formula & space group & case & theory & remark & result \\
\hline
a-Sr$_{38}$Te$_{42}$S$_{20}$ & - & - & ML-r2SCAN & a learned potential made the glass & total dielectric constant (electronic + ionic) 17.6 \\
TaV on top of a-ZrO$_2$ & - & - & ML-r2SCAN & a learned potential made the glass & work per unit area to separate the interface without relaxation 3.86 J/m^2 \\
Mn5Co4Ge & C2/m & (40-1) surface & ML-r2SCAN & - & γ$_{surf}$ 2.12 J/m^2 \\
WGe & Cmcm & (0 1 0) slab & ML-RPBE & - & N adsorption energy (RPBE) -0.34 eV \\